formula; space group; method; transverse elastic wave velocity v_t [km s⁻¹]
La3Ni2Zn2; C2/m; ML-r2SCAN; 1.5
SnScO2; R-3m; ML-r2SCAN; 3.2
LiScSi5Pd2W3; R3m; ML-r2SCAN; 3.1
Ir5SiSb; P4/mmm; ML-r2SCAN; 2.6